Learned estimates of DFT results for known or invented materials (not simulated directly):

formula; method; remark; E-modulus [GPa]
amorphous cobalt-tantalum-iron-phosphorus (26 at.% Co, 26 at.% Ta, 19 at.% Fe and 29 at.% P); ML-DFT-r2SCAN; "a learned potential made the glass; the modulus is about 15% above a fully relaxed glass's"; 183
amorphous Nb39Zr38Ta23 oxide; ML-r2SCAN+rVV10; a learned potential made the glass; 96